Surrogate-model predictions:

Task: estimate the ML-DFT-r2SCAN result for tetragonal ordered Ta₂.₅Nb₀.₅Sn (space group P4̄m2, tetragonal).
Answer: longitudinal acoustic velocity 4.18 km/s

Task: estimate the ML-DFT-r2SCAN result for orthorhombic MnCuRuRh₆ (space group Fmm2, orthorhombic).
Answer: longitudinal acoustic velocity 5.78 km/s

Q: What does ML-DFT-r2SCAN give for tetragonal La₄Rh (space group I4₁/amd, tetragonal)?
A: The longitudinal acoustic velocity is 2.88 km/s.

Q: What does ML-DFT-r2SCAN give for monoclinic HfZrSiGeO₈ (space group P2₁, monoclinic)?
A: The longitudinal acoustic velocity is 7.15 km/s.

Q: What does ML-r²SCAN+rVV10 give for triclinic Rb₂Cr₂P₄Se₇S₇ (space group P1, triclinic)?
A: The longitudinal acoustic velocity is 2.98 km/s.

Q: What does ML-DFT-r2SCAN give for ZrHfSnFe (space group P1)?
A: The longitudinal acoustic velocity is 4.40 km/s.

Q: What does ML-DFT-r2SCAN give for tetragonal TaNb₂Hf (space group P4/mmm, tetragonal)?
A: The longitudinal acoustic velocity is 4.26 km/s.

Task: estimate the ML-r²SCAN+rVV10 result for orthorhombic CoPtBr₂Cl₂ (space group Pnnm, orthorhombic).
Answer: longitudinal acoustic velocity 2.66 km/s

Task: estimate the ML-DFT-r2SCAN result for cubic NbW₁₅ (space group Pm3̄m, cubic).
Answer: longitudinal acoustic velocity 5.28 km/s

Q: What does ML-DFT-r2SCAN give for tetragonal Zr₂Si (space group I4/mcm, tetragonal)?
A: The longitudinal acoustic velocity is 6.58 km/s.

Task: estimate the ML-DFT-r2SCAN result for monoclinic Y₃ScP₄ (space group P2₁/c, monoclinic).
Answer: longitudinal acoustic velocity 6.56 km/s

Task: estimate the ML-DFT-r2SCAN result for orthorhombic Cu₇Si₁₄B₄P₂Pd₃ (space group Ima2, orthorhombic).
Answer: longitudinal acoustic velocity 6.90 km/s

Q: What does ML-DFT-r2SCAN give for orthorhombic CaIn₃Sn₂ (space group Cmmm, orthorhombic)?
A: The longitudinal acoustic velocity is 2.98 km/s.

Q: What does ML-DFT-r2SCAN give for tetragonal Mg₃NbAl₂In₃Rh₃ (space group P4̄2m, tetragonal)?
A: The longitudinal acoustic velocity is 5.07 km/s.

Task: estimate the ML-DFT-r2SCAN result for tetragonal RhTiAu₂ (space group P4/mmm, tetragonal).
Answer: longitudinal acoustic velocity 4.23 km/s

Task: estimate the ML-DFT-r2SCAN result for Y5InSe (space group P4/mmm).
Answer: longitudinal acoustic velocity 4.31 km/s

Task: estimate the ML-DFT-r2SCAN result for monoclinic La₂Mn₄Fe₃AsPt₅ (space group Cm, monoclinic).
Answer: longitudinal acoustic velocity 4.03 km/s

Task: estimate the ML-DFT-r2SCAN result for Ca3Ga2Si4 (space group C2/m).
Answer: longitudinal acoustic velocity 5.93 km/s

Q: What does ML-DFT-r2SCAN give for orthorhombic Zr₃Zn₃Mo (space group Imm2, orthorhombic)?
A: The longitudinal acoustic velocity is 5.12 km/s.

Task: estimate the ML-DFT-r2SCAN result for orthorhombic CaTi₃In₄ (space group Fmmm, orthorhombic).
Answer: longitudinal acoustic velocity 4.65 km/s

Q: What does ML-DFT-r2SCAN give for tetragonal Yb₅NiAu₄ (space group P4/mmm, tetragonal)?
A: The longitudinal acoustic velocity is 2.89 km/s.

Task: estimate the ML-DFT-r2SCAN result for Al2FeGe3Ru10 (space group I4/mmm).
Answer: longitudinal acoustic velocity 6.24 km/s

Q: What does ML-DFT-r2SCAN give for monoclinic In₃GaNi₃Ag₁₆Pt (space group C2/m, monoclinic)?
A: The longitudinal acoustic velocity is 3.85 km/s.

Task: estimate the ML-r²SCAN+U result for orthorhombic BiCrTaSe₆ (space group Cmm2, orthorhombic).
Answer: longitudinal acoustic velocity 2.86 km/s